Neural-network predictions for known or invented materials:

Pt3Re–a-ZrO2 interface / ML-r2SCAN (remark: a learned potential made the glass; this method failed a lab check) / effective metal work function: 4.83 eV